Estimated by a model fitted to DFT

TiSi$_{2}$ (010) (Fddd) deposited on Fe$_{3}$Al$_{2}$Si$_{3}$ (001) (P$\bar{1}$) by estimated r2SCAN+rVV10 (remark: this method failed a lab check: work of separation) => separation work 3.3 J/m2
Zr$_{3}$Ge (100) (P4$_{2}$/n) deposited on BaTiO$_{3}$ (100) (P4mm) by estimated r2SCAN+rVV10 (remark: this method failed a lab check: work of separation) => separation work 3 J/m2
Fm-3m Ag(110) on P21/c Ca3WO6(010) by estimated r2SCAN+rVV10 (remark: this method failed a lab check: work of separation) => separation work 1 J/m2
Ru (0001) (P6$_{3}$/mmc) deposited on PtGe (011) (Pnma) by estimated r2SCAN+rVV10 => separation work 3 J/m2